Calculated results with some random noise added

formula; symmetry; case; method; remark; result
wurtzite gallium nitride; P6₃mc, hexagonal; nearest-neighbor F_N–S_N pair; approximate HSE06; -; pair binding energy ((F_N–S_N) (q = +1) formed from F_N (q = 0) + S_N (q = +1), energy released on pairing) 1.25 eV
CuAu-type In₀.₅Ga₀.₅As; -; nearest-neighbor Si_In–V_In pair, ordered alloy structure; approximate HSE06; v_In can rearrange into a lower defect; pair binding energy (Fermi level in the middle of the gap, energy released on pairing) 0.52 eV
InGaZnO4; P2/m; Si on Ga's site next to Sn on Ga's site, an ordered alloy; approximate HSE06; -; pair binding energy (neutral defects, energy released on pairing) -0.41 eV
hafnon (hafnium silicate); -; nearest-neighbor La_Hf–V_O pair; approximate HSE06; -; pair binding energy ((La_Hf–V_O) (q = -3) formed from La_Hf (q = -1) + V_O (q = -2), energy released on pairing) -0.05 eV
α-quartz silica; P3₂21, trigonal; nearest-neighbor N_O–Sn_Si pair; approximate HSE06; -; pair binding energy ((N_O–Sn_Si) (q = +1) formed from N_O (q = +1) + Sn_Si (q = 0), energy released on pairing) -0.02 eV
w-aluminum nitride; -; nearest-neighbor S_N–V_N pair; approximate HSE06; -; pair binding energy ((S_N–V_N) (q = +2) formed from S_N (q = +1) + V_N (q = +1), energy released on pairing) -0.12 eV
anatase (titanium dioxide); -; nearest-neighbor F_O–Nb_Ti pair; approximate HSE06; -; pair binding energy ((F_O–Nb_Ti) (q = +2) formed from F_O (q = +1) + Nb_Ti (q = +1), energy released on pairing) -0.23 eV
hexagonal boron nitride; -; nearest-neighbor C_B–Mg_B pair; approximate HSE06; -; pair binding energy ((C_B–Mg_B) (q = +1) formed from C_B (q = +1) + Mg_B (q = 0), energy released on pairing) 1.02 eV
monoclinic zirconia; -; nearest-neighbor Hf_Zr–N_O pair; approximate HSE06; -; pair binding energy (Fermi level at the conduction band minimum, energy released on pairing) -0.03 eV
4H-silicon carbide; -; nearest-neighbor V_C–V_Si pair; approximate HSE06; v_Si can rearrange into a lower defect; pair binding energy ((V_C–V_Si) (q = +1) formed from V_C (q = +2) + V_Si (q = -1), energy released on pairing) 3.43 eV
ZB gallium arsenide; -; nearest-neighbor Si_Ga–Te_As pair; approximate HSE06; -; pair binding energy (neutral defects, energy released on pairing) -0.46 eV
wurtzite ZnO; P63mc; Si on Zn's site next to Sn on Zn's site; approximate HSE06; Si_Zn–Sn_Zn(+4) may not be converged; pair binding energy (Fermi level in the middle of the gap, energy released on pairing) -1.86 eV